the InAs/ZnS₀.₆₂₅Te₀.₃₇₅ interface, (001) orientation, at the in-plane lattice constant of AlP₀.₆₂₅Sb₀.₃₇₅ was studied in ML-HSE06+SOC (remark: this method failed a lab check), where its valence band offset of the first layer with respect to the second layer equals 0.7 eV. Within ML-HSE06+SOC, the CdS₀.₃₇₅Se₀.₅₆₂₅Te₀.₀₆₂₅/MgSe interface, (001) orientation, at the in-plane lattice constant of CdTe (remark: this method failed a lab check) is found to have a valence band offset of the first layer with respect to the second layer of 0.7 eV. the Zn₀.₁₈₇₅Cd₀.₈₁₂₅S₀.₆₂₅Se₀.₃₇₅/Si₀.₆₂₅Ge₀.₃₇₅ interface, (001) orientation, at the in-plane lattice constant of Ge was studied in ML-HSE06+SOC (remark: this method failed a lab check), where its valence band offset of the first layer with respect to the second layer equals -1.2 eV. the In₀.₅₆₂₅Al₀.₁₈₇₅Ga₀.₂₅As₀.₅P₀.₅/Al₀.₃₇₅Ga₀.₆₂₅As₀.₅Sb₀.₅ interface, (110) orientation, at the in-plane lattice constant of GaSb was studied in ML-HSE06+SOC (remark: this method failed a lab check), where its valence band offset of the first layer with respect to the second layer equals -0.4 eV. the Al₀.₁₈₇₅Ga₀.₈₁₂₅As₀.₇₅Sb₀.₂₅/ZnSe interface, (001) orientation, at the in-plane lattice constant of GaAs was studied in ML-HSE06+SOC (remark: this method failed a lab check), where its valence band offset of the first layer with respect to the second layer equals 1.3 eV. Within ML-HSE06+SOC, the Hg₀.₁₈₇₅Mg₀.₈₁₂₅S/Ge interface, (001) orientation, at the in-plane lattice constant of Zn₀.₈₇₅Cd₀.₁₂₅Se (remark: this method failed a lab check) is found to have a valence band offset of the first layer with respect to the second layer of -2.3 eV. Within ML-HSE06+SOC, InAs0.6875P0.3125/Al0.75Ga0.25As0.25Sb0.75 on InAs(001) (remark: this method failed a lab check) is found to have a valence band offset of the first layer with respect to the second layer of -0.3 eV. Within ML-HSE06+SOC, the GaAs₀.₈₁₂₅Sb₀.₁₈₇₅/GaAs interface, (110) orientation, at the in-plane lattice constant of Ge (remark: this method failed a lab check) is found to have a valence band offset of the first layer with respect to the second layer of 0.3 eV. the Si₀.₈₁₂₅Ge₀.₁₈₇₅/Si₀.₆₈₇₅Ge₀.₃₁₂₅ interface, (110) orientation, at the in-plane lattice constant of GaAs was studied in ML-HSE06+SOC (remark: this method failed a lab check), where its valence band offset of the first layer with respect to the second layer equals -0.1 eV. Within ML-HSE06+SOC, the Al₀.₀₆₂₅Ga₀.₉₃₇₅As₀.₅Sb₀.₅/InP interface, (001) orientation, at the in-plane lattice constant of InP (remark: this method failed a lab check) is found to have a valence band offset of the first layer with respect to the second layer of 0.8 eV. the Al₀.₅Ga₀.₅As/GaAs₀.₉₃₇₅P₀.₀₆₂₅ interface, (001) orientation, at the in-plane lattice constant of Al₀.₃₇₅Ga₀.₆₂₅P was studied in ML-HSE06+SOC (remark: this method failed a lab check), where its valence band offset of the first layer with respect to the second layer equals -0.3 eV. Within ML-HSE06+SOC, the Si₀.₂₁₈₇₅Ge₀.₇₈₁₂₅/Zn₀.₃₇₅Cd₀.₆₂₅S interface, (110) orientation, at the in-plane lattice constant of GaAs₀.₅P₀.₅ (remark: this method failed a lab check) is found to have a valence band offset of the first layer with respect to the second layer of 1.9 eV. the In₀.₂₅Ga₀.₇₅As₀.₇₅Sb₀.₂₅/Hg₀.₅Zn₀.₂₅Cd₀.₂₅S₀.₁₈₇₅Se₀.₈₁₂₅ interface, (001) orientation, at the in-plane lattice constant of In₀.₆₂₅Ga₀.₃₇₅As was studied in ML-HSE06+SOC (remark: this method failed a lab check), where its valence band offset of the first layer with respect to the second layer equals 0.7 eV. Within ML-HSE06+SOC, In0.9375Al0.0625As/GaP0.125Sb0.875 on In0.625Al0.375As(001) (remark: this method failed a lab check) is found to have a valence band offset of the first layer with respect to the second layer of -0.6 eV. the In₀.₁₂₅Ga₀.₈₇₅As/Al₀.₀₆₂₅Ga₀.₉₃₇₅As₀.₆₂₅Sb₀.₃₇₅ interface, (001) orientation, at the in-plane lattice constant of InP was studied in ML-HSE06+SOC (remark: this method failed a lab check), where its valence band offset of the first layer with respect to the second layer equals -0.2 eV. the Hg₀.₅Zn₀.₅S/InP interface, (110) orientation, at the in-plane lattice constant of Ge was studied in ML-HSE06+SOC (remark: this method failed a lab check), where its valence band offset of the first layer with respect to the second layer equals -0.7 eV. the Al₀.₅Ga₀.₅As/In₀.₅Al₀.₅P interface, (001) orientation, at the in-plane lattice constant of GaAs₀.₇₅Sb₀.₂₅ was studied in ML-HSE06+SOC (remark: this method failed a lab check), where its valence band offset of the first layer with respect to the second layer equals 0.5 eV. Si0.9375Ge0.0625/Si0.0625Ge0.9375 on Ge(001) was studied in ML-HSE06+SOC (remark: this method failed a lab check), where its valence band offset of the first layer with respect to the second layer equals -0.4 eV. Within ML-HSE06+SOC, ZnSe/In0.1875Al0.75Ga0.0625As0.125Sb0.875 on GaSb(110) (remark: this method failed a lab check) is found to have a valence band offset of the first layer with respect to the second layer of -1.0 eV. Within ML-HSE06+SOC, the In₀.₁₂₅Ga₀.₈₇₅As₀.₅P₀.₅/In₀.₆₂₅Al₀.₃₇₅As₀.₅₆₂₅Sb₀.₄₃₇₅ interface, (001) orientation, at the in-plane lattice constant of In₀.₈₁₂₅Al₀.₁₈₇₅As (remark: this method failed a lab check) is found to have a valence band offset of the first layer with respect to the second layer of -0.1 eV. Within ML-HSE06+SOC, the In₀.₅₆₂₅Al₀.₀₆₂₅Ga₀.₃₇₅As/GaAs₀.₃₇₅Sb₀.₆₂₅ interface, (001) orientation, at the in-plane lattice constant of GaSb (remark: this method failed a lab check) is found to have a valence band offset of the first layer with respect to the second layer of -0.4 eV. the Zn₀.₃₇₅Cd₀.₆₂₅Se/Zn₀.₄₃₇₅Mg₀.₅₆₂₅Se interface, (001) orientation, at the in-plane lattice constant of In₀.₈₁₂₅Al₀.₁₈₇₅P was studied in ML-HSE06+SOC (remark: this method failed a lab check), where its valence band offset of the first layer with respect to the second layer equals 0.5 eV. Within ML-HSE06+SOC, the AlSb/In₀.₅₆₂₅Al₀.₄₃₇₅As₀.₈₇₅P₀.₁₂₅ interface, (110) orientation, at the in-plane lattice constant of InP (remark: this method failed a lab check) is found to have a valence band offset of the first layer with respect to the second layer of 0.8 eV. the AlAs/In₀.₅₆₂₅Ga₀.₄₃₇₅As₀.₅₆₂₅Sb₀.₄₃₇₅ interface, (001) orientation, at the in-plane lattice constant of InP was studied in ML-HSE06+SOC (remark: this method failed a lab check), where its valence band offset of the first layer with respect to the second layer equals -1.0 eV.